Estimated by a model fitted to DFT

Al2O3 in R-3c, interstitial Zn diffusion, corundum, charge 0 by surrogate r2SCAN -> energy barrier for diffusion (excluding formation) 1.45 eV
Si, W atom at an interstitial site in the +1 charge state, diamond-cubic by ML-r2SCAN -> migration energy 1.54 eV
ZnS in F-43m, Re_Zn + V_Zn complex with charge -2, zinc-blende by ML-predicted r2SCAN -> energy barrier for diffusion (excluding formation) 1.7 eV
Ge, interstitial Hf, q = +1, diamond-cubic by estimated r2SCAN -> kinetic barrier to long-range diffusion 1.86 eV
wurtzite ZnO, Co atom at an interstitial site in charge state 0 by surrogate HSE06 -> energy barrier for diffusion (excluding formation) 0.54 eV
GeO2 in P42/mnm, As migration by the interstitial mechanism, rutile, charge +1 by ML-estimated r2SCAN -> migration enthalpy 0.79 eV
bulk 2H-WS2, interstitial La atoms, q = +3 by ML-r2SCAN -> migration enthalpy 1.62 eV
rhombohedral LaAlO3, +1 state of N_i by ML-estimated r2SCAN -> rate-limiting migration barrier 1.66 eV
GaSb, interstitial Ge, q = +2, zinc-blende by ML-estimated r2SCAN -> rate-limiting migration barrier 1.08 eV
monoclinic ZrO2, Zn in interstitial configuration [0] by ML-estimated r2SCAN -> migration barrier 2.17 eV
TiO2, Ta_i^+5, rutile by ML-predicted r2SCAN -> diffusion barrier 1.32 eV
wurtzite BeO, W interstitial with charge 0 by surrogate HSE06 -> long-range migration barrier 1.85 eV
fluorite CaF2, Sn on the Ca site paired with a Ca vacancy [-2] by ML-predicted HSE06 -> migration enthalpy 1.93 eV
cubic Y₂O₃ in Ia3̄, vanadium hopping between interstitial positions, bixbyite, +5 charge state by ML-DFT-HSE06 -> migration barrier 1.79 eV
ZnTe in F-43m, C on interstitial sites in charge state -2, zinc-blende by ML-r2SCAN -> diffusion barrier 0.8 eV
fluorite-type CoSi2, Si-site Y with an adjacent Si vacancy by surrogate r2SCAN -> migration enthalpy 2.36 eV
La2O3 in P-3m1, Ta migration by the interstitial mechanism, hexagonal, charge +5 by estimated r2SCAN -> diffusion barrier 1.94 eV
GaN in P63mc, W_Ga with a neighbouring V_Ga, q = -2, wurtzite by surrogate r2SCAN -> migration energy 2.81 eV
C in Fd-3m, vacancy-mediated vanadium diffusion on the C sublattice, diamond-cubic, -1 charge state by estimated r²SCAN -> migration barrier 7.49 eV
rhombohedral LiTaO3, mobile interstitial Br in charge state -1 by ML-HSE06 -> diffusion barrier 1.02 eV
bixbyite In2O3, Fe_In–V_In complex in charge state -1 by ML-predicted HSE06 -> activation energy for migration 2.26 eV
SiO2 in P3221, Br migration by the interstitial mechanism, α-quartz, charge +1 by surrogate r2SCAN -> long-range migration barrier 0.4 eV
fcc Al, Ni on Al moving with a neighbouring V_Al by surrogate r2SCAN -> long-range migration barrier 1.06 eV
garnet Y3Al5O12, interstitially diffusing Ga with charge +3 by surrogate r2SCAN -> kinetic barrier to long-range diffusion 0.9 eV